Properties predicted by machine learning for materials that may not exist (not simulated directly).

[ML-r2SCAN+rVV10] cubic yttrium dihydride (111) on rock-salt magnesium oxide (100) (remark: this method failed a lab check): work of separation = 0.60 J/m²
[ML-r2SCAN] amorphous SiO2/HfO2 with a mixed-oxide dipole layer (50% Nb, 50% Zr) (remark: a learned potential made the glass; this method failed a lab check; the HfO2 is largely crystalline): threshold voltage shift = -0.114 V
[ML-r2SCAN+rVV10] glassy Ti23.3Ga7.1Bi4.9O64.7 (remark: a learned potential made the glass): Young modulus = 106 GPa
[ML-PBEsol] SnLa2Si2S2 [R-3m]: bulk modulus B = 70 GPa
[ML-r2SCAN] YHfOF5 [Cc]: ε∞ (r2SCAN) = 2.58
[ML-r2SCAN] CsZnAlF6 [Pnma]: shear modulus = 28.3 GPa
[ML-r2SCAN+rVV10] CaTi(AsO4)2(1 0 -1) slab [C2/m]: ionization potential = 7.82 eV
[ML-r2SCAN+rVV10] glassy Hf20.8Lu15.1O64.2 (remark: a learned potential made the glass): Young modulus = 137 GPa
[ML-r2SCAN] Ba4Sm4Sn7O24 [Cmcm]: hole effective mass = 3.3 m_0
[ML-r2SCAN+rVV10] MgZn2SO2(0001) slab [P6_3/mcm]: ionization potential = 5.83 eV
[ML-r2SCAN with HSE06 band edges] neodymium oxytungstate (Nd2WO6) [P4_2/mnm], V_W center, optimal growth conditions for forming the defect (remark: further charges may be stable): defect formation energy at mid-gap = 7.40 eV
[ML-r2SCAN] La2AgGa4Al3 [P-4m2]: E_form = -0.54 eV/atom
[ML-r2SCAN] ScMn5InNi17 [Pmc2_1]: plasma energy = 3.66 eV
[ML-r2SCAN] Y5Ir2Ga(1 1 2) slab [I4/mcm]: workfunction = 2.84 eV
[ML-r2SCAN] amorphous SiO2/HfO2 with a mixed-oxide dipole layer (50% Ac, 50% Lu) (remark: a learned potential made the glass; this method failed a lab check; the HfO2 is largely crystalline): threshold voltage shift = -0.428 V
[ML-r2SCAN+rVV10] Ru4SiTe8 [F-43m]: E_form = -0.20 eV/atom
[ML-r2SCAN] Er2SbPd3(0 0 1) slab [Pmn2_1]: workfunction = 3.84 eV
[ML-r2SCAN+U] Mg2IrO4 [P4_122]: shear modulus = 62 GPa
[ML-HSE06] CuMgFe4O8 [P6_3/mcm]: E_form = -1.70 eV/atom
[ML-r2SCAN+rVV10] 1L-MoSSe (S side down) in contact with cadmium (10-10): Wad (unrelaxed) = 0.47 J/m²
[ML-HSE06] Li4Pt3Si [R32]: predicted electronic band gap = 0.00 eV
[ML-HSE06 + SOC] InxGa1−xP (x = 0.75)/Hg0.125Cd0.875S0.4375Se0.5625 heterojunction, coherently strained to (001)-oriented InAs (remark: this method failed a lab check): valence-band offset (In0.75Ga0.25P minus Hg0.125Cd0.875S0.4375Se0.5625) = 0.60 eV
[ML-r2SCAN+rVV10] amorphous Te87La13 oxide (remark: a learned potential made the glass): Young modulus = 44.4 GPa
[an ML model of a dielectric-dependent hybrid + SOC] BaHfxTi1−xO3 (x = 0.5)/Ba0.5Sr0.5Zr0.5Sn0.5O3 heterojunction, coherently strained to (001)-oriented SrSnO3 (remark: this method failed a lab check): conduction-band offset (Ba0.5Sr0.5Zr0.5Sn0.5O3 minus BaHf0.5Ti0.5O3) = 2.04 eV
[ML-r2SCAN+rVV10] glassy gallium-germanium-tellurium (25 at.% Ga, 11 at.% Ge and 64 at.% Te) (remark: a learned potential made the glass): mass density = 5.36 g cm⁻³
[ML-r2SCAN] Mo3Ru on amorphous HfO2 with 4.5 O/nm² between them (remark: a learned potential made the glass): W_sep (unrelaxed) = 3.06 J/m²
[ML-r2SCAN+rVV10] 1L-WSSe (S side down) in contact with magnesium (10-10): Wad (unrelaxed) = 0.56 J/m²
[ML-HSE06 + SOC] In0.1875Al0.6875Ga0.125N/AlxGa1−xN (x = 0.875) heterojunction, coherently strained to (10−10)-oriented GaN (remark: this method failed a lab check): valence-band offset (In0.1875Al0.6875Ga0.125N minus Al0.875Ga0.125N) = 0.21 eV
[ML-r2SCAN+rVV10] monolayer WS2 on TiS2: Wad (unrelaxed) = 0.28 J/m²
[ML-r2SCAN+rVV10] glassy germanium-arsenic-selenium (15 at.% Ge, 26 at.% As and 59 at.% Se) (remark: a learned potential made the glass): per-atom formation energy = -0.10 eV/atom
[ML-r2SCAN+rVV10 with HSE06 band edges] 1L-MoSi2N4 in contact with cadmium (0001) (remark: this method failed a lab check): electron injection barrier = 0.08 eV
[ML-r2SCAN+rVV10 with HSE06 band edges] P63/mmc InSe(0001) on F-43m CdTe(110): valence-band offset (InSe minus CdTe) = -0.23 eV